Properties predicted by machine learning for known or invented materials.

Crystal; Symmetry; Theory; Estimated band gap Eg [eV]
B16H14CdN6S4; P-1; ML-HSE06 hybrid DFT; 3.57
Nb2CdCu; Fm-3m; ML-HSE06 hybrid DFT; 0.00
Li3C7; Cm; ML-HSE06 hybrid DFT; 0.00
LaZnO2; P21/c; ML-HSE06 hybrid DFT; 0.92